ML estimates for materials that may not exist:

With an ML model of the study of adsorption in HSE06+D4 (starting from r2SCAN's structures), we obtain for the (010) surface plane of monoclinic C₂HfTi₂ (space group C2/c) an adsorption energy of N by HSE06+D4 of -3.62 eV.

With an ML model of the study of adsorption in HSE06 (starting from r2SCAN's structures), we obtain for the (010) surface plane of orthorhombic AlAsN₂Zr₂ (space group Pnma) an adsorption energy of H by HSE06 of -0.71 eV.

Calculations on the (121) surface plane of orthorhombic CuNb₂Ni₂ (space group Immm) with an ML model of the study of adsorption in HSE06 (starting from r2SCAN's structures) yield an adsorption energy of O by HSE06 of -1.99 eV.

Calculations on the (001) surface plane of tetragonal AgRbSn₃ (space group I4mm) with ML-DFT (r2SCAN) yield an adsorption energy of H by r2SCAN of 0.06 eV.